Estimates for ideal, clean interfaces

At the surrogate r2SCAN+rVV10 level, the Si$_2$N$_2$O(110) (sinoite type)/Cu$_3$Au(111) interface (remark: this method failed its lab check) shows an interfacial cleavage energy of 1.7 J m-2.
At the surrogate r2SCAN+rVV10 level, SrZn$_2$As$_2$(10$\bar{1}$1) covered by Sr$_3$Ti$_2$O$_7$(001) shows a work of separation (WoS) of 0.6 J m-2.